Estimates for ideal, clean interfaces

ML-r²SCAN+rVV10 gives P6/mmm MgB2(10-10) on Pm-3m SrTl(100) an interfacial work of separation of 2 J/m².
ML-r²SCAN+rVV10 predicts that a Ti$_5$Al$_2$C$_3$(0001) [R$\bar{3}$m]/Li$_2$Te(111) [Fm$\bar{3}$m] stack (remark: this method failed a lab check: work of separation) has an interfacial work of separation of 1.2 J/m².
ML-r²SCAN+rVV10 predicts that an In(001) [I4/mmm]/HfIr$_3$(100) [Pm$\bar{3}$m] stack has an interfacial work of separation of 3.6 J/m².
ML-r²SCAN+rVV10 gives a GaAs(111)B [F$\bar{4}$3m]/KHoS$_2$(0001) [R$\bar{3}$m] stack an interfacial work of separation of 0.7 J/m².
ML-r²SCAN+rVV10 predicts that a SrHg(111) [Pm$\bar{3}$m]/V$_2$AlC(0001) [P6$_3$/mmc] stack has an interfacial work of separation of 2.4 J/m².
ML-r²SCAN+rVV10 gives P-6m2 ZrTe(11-20) on P4/nmm CaHI(001) (remark: this method failed a lab check: work of separation) an interfacial work of separation of 0.3 J/m².
ML-r²SCAN+rVV10 predicts that a NdCd(100) [Pm$\bar{3}$m]/HfN(100) [Fm$\bar{3}$m] stack has an interfacial work of separation of 1.8 J/m².
ML-r²SCAN+rVV10 predicts that a Co$_2$Al$_9$(101) [P2$_1$/c]/K$_3$Bi(10$\bar{1}$0) [P6$_3$/mmc] stack (remark: this method failed a lab check: work of separation) has an interfacial work of separation of 1 J/m².
ML-r²SCAN+rVV10 gives a Ru(10$\bar{1}$1) [P6$_3$/mmc]/SrZnF$_4$(101) [I4$_1$/a] stack (remark: this method failed a lab check: work of separation) an interfacial work of separation of 1.1 J/m².